Estimates, from a fitted model

# ML-estimated room-temperature thermal conductivity [W/m·K]; ML-estimated Debye θ [K]
LaSbP$_{2}$O (P4/nmm, No. 129): 2.92, 280
Zn3TeS3Cl4: 1.00, 210
YbSb2Pd2: 16.5, 180
Co$_{4}$Nb$_{2}$Mn$_{3}$Sr$_{3}$O$_{18}$: 1.75, 450
Eu3Hf3ZrNb6O26: 2.00, 430
HfNi$_{0.49}$Zn$_{2.51}$: 20.4, 310
Fe$_{4}$ZrN$_{2}$: 8.7, 450
LiLuS2: 3.52, 300